Estimates, from a fitted model

For each compound: ML-estimated bandgap [eV]; ML-estimated formation enthalpy [eV/atom]; ML-estimated volume per atom [Å³]
Zr0.8Ti0.2SiO4 (I4_1/a, tetragonal) = 4.6 -3.39 9.9
HoCo0.092Ni0.828Sb = 0.29 -0.92 21
BaAs0.06Sb1.94S4 = 2.0 -0.91 27
Sr3Bi1.06N0.97Se0.001O0.049 = 0.9 -1.08 28
Tb0.8Eu0.2HSO5 = 3.8 -2.33 11.4
Gd2C0.92Ga0.08Cl2 = 0.48 -1.74 23
Ga3SiAg3S8 = 2.9 -0.70 21
Ca0.94Ba0.06Cu2O3 = 1.1 -1.57 12.5
Mn1.75Zn0.25NF = 2.8 -1.34 11.7
Rb2Bi2P2O7 = 3.0 -2.09 18.3
Sm3Al(STe)3 = 1.5 -1.77 27
Ba0.4Sr0.6O = 4.9 -2.98 18.7
CsCuSnS3 = 1.6 -0.81 27
In2FeSe1.8S2.2 = 1.2 -0.66 24
TlCd2CuS4 = 1.2 -0.50 23
CdSe0.16Te0.84 = 1.4 -0.54 32
Hg0.85Cd0.15Se = 0.55 -0.29 28
NiB4S7 = 1.9 -0.56 15.3
La3WF3O6 = 3.9 -3.58 14.1
EuRbBr3 = 3.0 -2.26 38
TiGa2GeO6 = 3.0 -2.32 11.7
Mg0.13Fe0.87O = 1.8 -1.68 10.2
ZnCd3(SeCl2)2 = 2.8 -1.12 25
Ba1.88In0.12WO5 = 3.8 -2.88 15.4
potassium digermanate = 5.0 -2.06 16.3
In0.2Fe0.8Cl3 = 2.3 -1.11 25
AgGdBaTe3 = 1.4 -1.41 32
Ni3Ga6HfS14 = 1.4 -0.92 19.7
Zr2.86N3.84O0.16 = 1.8 -1.82 11.1
Al0.34Ga0.66As (P63mc) = 1.9 -0.51 23
Au0.08Ga0.92Cl3 = 3.6 -1.26 29
In1.5Bi0.5CuAgSe4 = 1.0 -0.43 25